A fitted model's guesses for real and hypothetical materials

ML-r2SCAN+rVV10 with HSE06 band edges gives Sm on Ag's site in AgHo2PSe2 (I-4m2) (remark: further charges may be stable; 4f levels left out) a transition level above valence band (+1/0) of 1.04 eV.
an ML model of a dielectric-dependent hybrid + SOC predicts that the interface of SrHfO₃ with NaSbO₃, pseudomorphic on LSAT(001) (remark: this method failed a lab check) has a hole barrier from the first layer into the second of 0.60 eV.
ML-r2SCAN+rVV10 gives BiBaCs(001) surface (P2₁, no. 4) a surface energy of 0.32 J/m2.
ML-r2SCANh gives Lu3AlO6 (Ia-3) a predicted band gap of 4.17 eV.
ML-HSE06 + SOC predicts that the interface of ZnₓCd₁₋ₓSe (x = 0.4375) with InP, pseudomorphic on Zn₀.₅Cd₀.₅Se(001) (remark: this method failed a lab check) has a hole barrier from the first layer into the second of -0.36 eV.
ML-r2SCAN+rVV10 predicts that SiHCl₃ (Pnma, no. 62) has an electron effective mass of 1.12 m_e.
ML-r2SCAN+rVV10 with HSE06 band edges predicts that an AuIn₂(111) contact to single-layer PtTe₂ (remark: this method failed a lab check) has an electron barrier of 0.70 eV.
ML-DD-RSH-CAM predicts that magnesium on the copper site (Mg(Cu)) in BeCu₂SiS₄ (I-42m, no. 121) (remark: further charges may be stable) has a transition level above valence band (+1/0) of 2.92 eV.
ML-r2SCAN+rVV10 predicts that Y2Mg3Al3P6 (C2221) has a formation energy of -0.91 eV/atom.
ML-r2SCAN+rVV10 predicts that Pb₃O₅Te (P31m, no. 157) has a formation energy of -1.20 eV/atom.
ML-r²SCAN predicts that NbGdSiN₄ (Pna2₁, no. 33) has a predicted band gap of 2.38 eV.
ML-r2SCAN+rVV10 gives the (11-2) surface of Na2CaBr4 (C2/m) an ionization potential of 6.90 eV.
ML-r²SCAN gives a single tin impurity atom in tantalum (Im-3m, no. 229) a heat of solution from its element of -0.36 eV.
ML-r²SCAN gives H in Pt at 550 K a free energy of segregation to grain boundaries of -0.14 eV.
ML-HSE06 + SOC predicts that the interface of GaAs with GaP, pseudomorphic on In₀.₀₆₂₅Ga₀.₉₃₇₅As(001) (remark: this method failed a lab check) has a hole barrier from the first layer into the second of 0.25 eV.
ML-r2SCAN+rVV10 with HSE06 band edges gives the Zn(0001)/SiC(11−20) (4H type) interface an electron barrier of 1.49 eV.